## Si channel with an a-Nd0.9Hf0.1O1.55 dielectric
ML-r2SCAN with hybrid band edges results
remark: a learned potential made the glass; this method failed a lab check; 4f levels left out
electron injection barrier: 1.66 eV

## Al1 Ge1 Li1 Se4 in #82
ML-r²SCAN results
r2SCAN high-frequency relative permittivity: 5.59